Estimates from a network trained on simulations for materials that may not exist

1. Y2ScZn3Sb4 (space group P-4m2, #115): ML-r²SCAN ε″ (interband, 1.5 eV) 17.6